Surrogate-model predictions

3C-GaP, Cu in place of one Ga atom paired with a K atom at an interstitial site | ML-estimated HSE06 | binding energy for E_F pinned at the conduction band's bottom 1.04 eV